Values estimated by a neural network for materials that may not exist.

Q: What does ML-r2SCAN meta-GGA give for CdV$_2$Ce$_4$As$_4$O$_{24}$ (P$\bar{1}$)?
A: The bulk modulus B$_0$ is 93 GPa.

Task: estimate the ML-r2SCAN meta-GGA result for Ga$_7$Ni$_3$ (Im$\bar{3}$m).
Answer: bulk modulus B$_0$ 116 GPa

Q: What does ML-r2SCAN meta-GGA give for SnAl$_4$InRh$_6$ (Immm)?
A: The bulk modulus B$_0$ is 195 GPa.

Q: What does ML-r2SCAN meta-GGA give for W$_2$TiC$_3$ (R$\bar{3}$m)?
A: The bulk modulus B$_0$ is 354 GPa.

Q: What does ML-r2SCAN meta-GGA give for Sn$_8$Cr$_{21}$Ti$_3$O$_{48}$ (P2/m)?
A: The bulk modulus B$_0$ is 122 GPa.

Task: estimate the ML-r2SCAN meta-GGA result for AlPdAg$_2$ (Pm$\bar{3}$).
Answer: bulk modulus B$_0$ 130 GPa

Task: estimate the ML-r2SCAN meta-GGA result for IrV$_{15}$ (Pm$\bar{3}$m).
Answer: bulk modulus B$_0$ 196 GPa

Task: estimate the ML-r2SCAN meta-GGA result for Dy2Ga2Al2O9 (Pbam).
Answer: bulk modulus B$_0$ 184 GPa